Machine-learning estimates, not calculations

[estimated DFT-HSE06] α-quartz germanium dioxide, pair made of vanadium at an interstitial site and Y at the Ge position (remark: shallow levels aren't counted): charge-state transition level (0/−) referenced to the VBM = 5.31 eV
[ML-predicted HSE06] 3C-SiC (F-43m), extra Co atom between lattice sites and Bi substituting for Si side by side (remark: shallow levels aren't counted): (+2/+1) level measured from the valence band maximum = 2.03 eV
[ML-HSE06] monoclinic HfO2, complex of Na in place of one Hf atom and Y substituting for Hf (remark: shallow levels aren't counted): transition level above valence band (0/-1) = 0.89 eV
[ML-estimated HSE06] HfZrO4 (Pc), Ga on Hf's site next to Zn on Hf's site, an ordered alloy (remark: shallow levels aren't counted): position of the -3/-5 level above the VBM = 5.52 eV
[ML-estimated HSE06] monoclinic ZrO2, Al substituting for Zr paired with Be in place of one Zr atom (remark: shallow levels aren't counted): ε(0/-1) − E_V = 1.28 eV
[ML-estimated HSE06] alpha-Al2O3, F_O-Fe_i complex (remark: shallow levels aren't counted): energy of the +2/+1 transition above the valence band top = 4.33 eV
[ML-predicted HSE06] C (Fd-3m), Cl_i interstitial beside a Pd_C substitution (remark: shallow levels aren't counted): E(+1/0) − E_VBM = 1.85 eV
[surrogate HSE06] wurtzite AlN (P63mc), C_Al-V_N pair (remark: shallow levels aren't counted): -1/-2 level relative to the VBM = 4.51 eV
[estimated HSE] beta-Ga2O3 (C2/m), vacancy of Ga next to interstitial vanadium (V, which isn't a vacancy) (remark: shallow levels aren't counted): (+2/+3) CTL above the VBM = 0.43 eV
[ML-HSE06] zircon, ZrSiO4, Fe_Si-Ti_Si pair (remark: shallow levels aren't counted): ε(-2/-3) − E_V = 5.68 eV
[estimated HSE06] diamond cubic Si (Fd-3m), S_Si-Li_i complex (remark: shallow levels aren't counted): thermodynamic +2/+1 level above the valence band = 0.06 eV
[ML-predicted HSE06] α-quartz SiO2, vacant Si site in the first coordination shell of interstitial Cr (remark: shallow levels aren't counted): E(0/-1) − E_VBM = 4.23 eV
[ML-estimated HSE06] zinc-blende GaP, complex of selenium replacing a phosphorus atom and a gallium vacancy (remark: shallow levels aren't counted): ε(0/-1) − E_V = 0.48 eV